# Estimates from a network trained on simulations for known or invented materials

## tetragonal CaO$_2$(001)/cubic ZnS(110) interface
ML-r2SCAN+rVV10 results
remark: this method failed a lab check
separation work: 0.40 J m⁻²

## hexagonal V$_2$AlC(0001)/cubic ThP(100) interface, lattice match 2
ML-r2SCAN+rVV10 results
remark: this method failed a lab check
separation work: 2.91 J m⁻²

## hexagonal YSi$_2$(10$\bar{1}$1)/tetragonal Bi$_2$O$_2$Se(101) interface
ML-r2SCAN+rVV10 results
remark: this method failed a lab check
separation work: 0.82 J m⁻²

## R-3m MoB2(10-14) on P63/mmc WSe2(0001)
ML-r2SCAN+rVV10 results
remark: this method failed a lab check
separation work: 0.62 J m⁻²